bilayer ScTe2S; ML-r²SCAN+rVV10 (remark: this method failed a lab check); work of adhesion (W_ad): 0.386 J/m^2
ordered AgGa1.5Al0.5O4H (#6); ML-r²SCAN; incompressibility: 147 GPa